Estimates for ideal, clean interfaces

NbSi2(0001) [P6222] deposited on DyH2(111) [Fm-3m] was studied in ML-r2SCAN+rVV10, where its ideal work of separation (W_sep) equals 2.4 J/m².

Within ML-r2SCAN+rVV10, ZrO2(110) [Fm-3m] deposited on NaI(110) [Fm-3m] is found to have an ideal work of separation (W_sep) of 0.7 J/m².

the interface between Na(110) and TaN-terminated tungsten carbide-type TaN(10−11) was studied in ML-r2SCAN+rVV10 (remark: this method has passed no lab check, and failed one on pairs that react), where its separation work equals 1.2 J/m².

Nb2B3(010) [Cmcm] deposited on Ga2Te5(101) [I4/m] was studied in ML-r2SCAN+rVV10 (remark: this method failed a lab check: work of separation), where its ideal work of separation (W_sep) equals 2.7 J/m².

Within ML-r2SCAN+rVV10, Fe(111) [Im-3m] deposited on BAs(111)A [F-43m] (remark: this method failed a lab check: work of separation) is found to have an ideal work of separation (W_sep) of 3.8 J/m².

BaNb4O6(100) [P4/mmm] deposited on MgB2(10-10) [P6/mmm] was studied in ML-r2SCAN+rVV10, where its ideal work of separation (W_sep) equals 3.8 J/m².

the interface between CuPd(110) and TiSi(210) was studied in ML-r2SCAN+rVV10 (remark: this method has passed no lab check, and failed one on pairs that react), where its separation work equals 3.7 J/m².

Within ML-r2SCAN+rVV10, Hf2S(0001) [P63/mmc] deposited on Os(0001) [P63/mmc] is found to have an ideal work of separation (W_sep) of 5.5 J/m².

the interface between Ni(111) and Ti-terminated Ti2AlN(0001) was studied in ML-r2SCAN+rVV10 (remark: this method has passed no lab check, and failed one on pairs that react), where its separation work equals 5.6 J/m².

Within ML-r2SCAN+rVV10, VN(100) [Fm-3m] deposited on MoP(10-10) [P-6m2] is found to have an ideal work of separation (W_sep) of 1.8 J/m².

P6222 NbGe2(10-10) on Fm-3m Co2MnGa(110) was studied in ML-r2SCAN+rVV10, where its ideal work of separation (W_sep) equals 3.2 J/m².

Within ML-r2SCAN+rVV10, Li2Te(110) [Fm-3m] deposited on ZnWO4(010) [P2/c] is found to have an ideal work of separation (W_sep) of 0.5 J/m².